Approximate values from a learned model (not simulated directly):

[ML-r2SCAN] HfNb3V16Ru20 (R-3): elastic constant C11 = 389 GPa
[ML-r2SCAN] Zr2AuSe (#63): elastic constant C11 = 184 GPa
[ML-r2SCAN] Sr8Mg2Au (#12): elastic constant C11 = 27 GPa
[ML-r2SCAN] Mn5FeRh12 (#2): elastic constant C11 = 361 GPa
[ML-r2SCAN] Y5Pd4Hg (#123): elastic constant C11 = 133 GPa
[ML-r2SCAN] Ca3RuMg8 (#160): elastic constant C11 = 73 GPa
[ML-r2SCAN] Ho2Co5B4 (Pmm2): elastic constant C11 = 369 GPa
[ML-r2SCAN] Rh3PtP2 (#6): elastic constant C11 = 314 GPa
[ML-r2SCAN] La15Ga5Cu3Rh2 (#221): elastic constant C11 = 72 GPa
[ML-r2SCAN] TiCoTePd12W (#14): elastic constant C11 = 248 GPa
[ML-r2SCAN] Sc6ZnCu2TeS6 (#12): elastic constant C11 = 138 GPa
[ML-r2SCAN] Zr2InC (R3m): elastic constant C11 = 266 GPa
[ML-r2SCAN] Cu3SeS2 (#194): elastic constant C11 = 117 GPa
[ML-r2SCAN] PrAlGaNi (#51): elastic constant C11 = 154 GPa
[ML-r2SCAN] LaRh2Ir4 (#139): elastic constant C11 = 366 GPa
[ML-r2SCAN] Sr3Mg2Ge4 (C2/m): elastic constant C11 = 90 GPa
[ML-r2SCAN] TiNb(PO4)3 (Cc): elastic constant C11 = 159 GPa
[ML-r2SCAN] Hf6PdAg2 (#189): elastic constant C11 = 186 GPa
[ML-r2SCAN] Sr2PdAu3Zn4 (#115): elastic constant C11 = 98 GPa
[ML-r2SCAN] LuRu2Si2 (I4/mmm): elastic constant C11 = 283 GPa
[ML-r2SCAN] YZn14Ga6Cu4 (#12): elastic constant C11 = 155 GPa
[ML-r2SCAN] RaSr2(PO4)2 (R-3m): elastic constant C11 = 147 GPa
[ML-r2SCAN] LiGaSiO4 (#148): elastic constant C11 = 147 GPa
[ML-r2SCAN] Sc2GeSe (#166): elastic constant C11 = 144 GPa
[ML-r2SCAN] Zr2SnBi (P63/mmc): elastic constant C11 = 130 GPa
[ML-r2SCAN] Ca4Zn14Ag5Rh4 (#3): elastic constant C11 = 134 GPa
[ML-r2SCAN] Sr4Co4P2Pt2N (#123): elastic constant C11 = 165 GPa
[ML-r2SCAN] Mg2VGa5GeMo9 (#2): elastic constant C11 = 294 GPa
[ML-r2SCAN] Mn2CoGa (#216): elastic constant C11 = 172 GPa
[ML-r2SCAN] BaMgPtSi2 (I-4m2): elastic constant C11 = 135 GPa
[ML-r2SCAN] HfCoIrAl (#216): elastic constant C11 = 293 GPa
[ML-r2SCAN] Sc4NS2 (#65): elastic constant C11 = 195 GPa